# Values estimated by a neural network (not first-principles results)

Compound & Symmetry & Case & Theory & Remark & Result \\
\hline
AlOs2RuPt2 & P1 & - & ML-DFT (r2SCAN) & - & ωp 3.76 eV \\
K2HgO2 & I4/mmm & - & an ML model of an optimally tuned hybrid with spin-orbit coupling & - & estimated bandgap 4.80 eV \\
CuInGe2P4 & P2_12_12_1 & zinc substitutional on indium (Zn_In) & ML-r2SCAN with HSE06 band edges & further charges may be stable & ε(0/-1) − Ev 0.01 eV \\
Ag2BeSiTe4 & I-4 & - & ML-r2SCAN and r2SCAN+rVV10 & - & high-frequency dielectric constant ε∞ 8.9 \\
La2MnO2 & P-6m2 & - & ML-DFT (r2SCAN) & - & estimated bandgap 0.00 eV \\
Rb2FeTe3O12 & R-3m & - & ML-r2SCANh & without LO-TO splitting & highest optical phonon frequency at Γ 836 1/cm \\
film of NiGe on AlN (10-10) & - & - & ML-DFT (r2SCAN) & - & γ_int 2.28 J m-2 \\
LaAg2Zn2(AsO4)3 & I4_1/acd & - & ML-DFT (r2SCAN) & - & K0 118 GPa \\
Cs2Ba4Cr4PtO16 & P1 & - & ML-DFT (r2SCAN) & - & heat of formation -2.40 eV atom⁻¹ \\
ZnTaO3F & P-1 & fluorine antisite on the oxygen site (F_O) & ML-DD-RSH-CAM & further charges may be stable & ε(0/-1) − Ev 6.71 eV \\
Mg8Rh2Au & C2/m & (201) surface & ML-DFT (r2SCAN) & - & work function Φ 3.47 eV \\
As2Te3 (100) [C2/m] with a SrS (100) [Fm-3m] overlayer & - & - & ML-r2SCAN+rVV10 with HSE06 band edges & - & Ev(film) - Ev(substrate) -0.55 eV \\
BaNi9Al2 & I41/amd & - & ML-DFT (r2SCAN) & - & estimated bandgap 0.00 eV \\
ordered Ti0.25Hf0.75Se2 & P-6m2 & neutral hafnium monovacancy (V_Hf), μ_Hf at the Hf-rich limit & ML-r2SCAN+rVV10 & - & defect formation enthalpy ΔHf 6.68 eV \\
Cd (0001) bonded to MgAl2O4 (001) & - & - & ML-r2SCAN+rVV10 & this method failed a lab check & work of separation 0.47 J m-2 \\
Ho (10-10) [P6_3/mmc] on a BaSnO3 (110) [Pm-3m] substrate, coincidence cell 4 & - & - & ML-r2SCAN+rVV10 & this method failed a lab check & work of separation 4.48 J m-2 \\